Values estimated by a neural network for materials that may not exist (not calculations)

Compound & Space group & Case & Method & Remark & Result \\
\hline
Ga$_{2}$Al$_{4}$O$_{9}$ & P$\bar{3}$c1 & Zn interstitial defect & an ML model of the study of a defect (r²SCAN, against HSE06's band edges) & further charges may be stable & defect formation energy at mid-gap under the most favorable growth conditions 3.6 eV \\
Ag$_{2}$InAlSe$_{4}$ & I$\bar{4}$ & In-site Cr, in the growth that favours it most & ML-r²SCAN+rVV10 with HSE06 band edges & further charges may be stable & defect formation energy at mid-gap 1.3 eV \\